# Surrogate-model predictions

When Al₂Ca₄Gd₂NiO₁₁ (Immm) is calculated with ML-HSE06 hybrid DFT, the predicted bandgap is 3.8 eV.
We ran ML-HSE06 hybrid DFT on thallium copper sulfide (TlCuS) (Pnma) and found that its predicted bandgap is 0.9 eV.